Surrogate-model predictions

crystal; theory; remark; work per unit area to separate the interface into two free surfaces [J/m2]
MoGe₂ (001)/t-ZrO₂ (001) junction; ML-predicted r2SCAN+rVV10; this method failed a lab check: work of separation; 1.49